Machine-learning estimates, not calculations

With ML-predicted r2SCAN+rVV10, we obtain for orthorhombic TaNi3(100) with a cubic HoTl(111) overlayer an interfacial work of separation of 3.11 J m-2.

With ML-predicted r2SCAN+rVV10, we obtain for rhombohedral B6P(0001) with a cubic NiAl(110) overlayer (remark: this method failed a lab check: work of separation) an interfacial work of separation of 3.25 J m-2.